Properties predicted by machine learning for real and hypothetical materials

Formula & Symmetry & Method & CBM effective mass [m₀] \\
\hline
orthorhombic CsMgAs & Pmn2$_1$ & ML-r²SCAN+rVV10 & 0.230 \\
monoclinic Mg$_2$ZnSi$_3$Sb$_6$ & P2/m & ML-r²SCAN+rVV10 & 0.271 \\
orthorhombic Tl$_2$CaSiO$_4$ & C222$_1$ & ML-r²SCAN+rVV10 & 0.58 \\
Nd2Ge2O7 & Fd-3m & ML-r²SCAN & 0.35 \\
tetragonal RbCu$_2$PSe$_4$ & I$\bar{4}$2m & ML-r²SCAN+rVV10 & 0.41 \\
tetragonal BaHf$_4$N$_6$ & I4mm & ML-r²SCAN & 0.58 \\
RbK2ZnH5 & I4/mcm, #140 & ML-r²SCAN & 0.71 \\
orthorhombic Cs$_2$CdGeTe$_4$ & Pmn2$_1$ & ML-r²SCAN & 0.55 \\
triclinic Sn$_2$NbSb(PO$_4$)$_6$ & P$\bar{1}$ & ML-r²SCAN & 4.8 \\
FrZnScSe3 & Cmcm & ML-r²SCAN+rVV10 & 0.99 \\
monoclinic C$_6$H$_4$N$_2$O$_7$U & C2 & ML-r²SCAN+rVV10 & 33 \\
orthorhombic AcAlO$_3$ & Pnma & ML-r²SCAN, without spin-orbit coupling, over all directions & 0.52 \\
trigonal Fr$_2$NaRhCl$_6$ & P$\bar{3}$m1 & ML-r²SCAN+rVV10 & 2.08 \\
Ra2AcNbO6 & C2/m & ML-r²SCAN & 0.77 \\
Be2SiON2 & I-4m2 & ML-r²SCAN & 0.45 \\
triclinic CsRbHfS$_3$ & P$\bar{1}$ & ML-r²SCAN+rVV10 & 1.59 \\
Gd2HfV3ZnO9 & Pmmm & ML-r²SCAN & 0.71 \\
trigonal Sn$_2$TeS$_6$ & P$\bar{3}$1m & ML-r²SCAN+rVV10 & 0.51 \\
orthorhombic Sr$_4$CaF$_{10}$ & Ibam & ML-r²SCAN & 0.57 \\
In2AlCrSe6 & C2/c & ML-r²SCAN & 1.98 \\
triclinic LiNiInF$_6$ & P$\bar{1}$ & ML-r²SCAN+U & 0.62 \\
triclinic CoRu$_{11}$O$_{48}$ & P1 & ML-r²SCAN & 24.7 \\
KHf2SbS6 & P-31m & ML-r²SCAN+rVV10 & 1.18 \\
V3TeI4Cl3 & Cm & ML-r²SCAN+U+rVV10 & 5.9 \\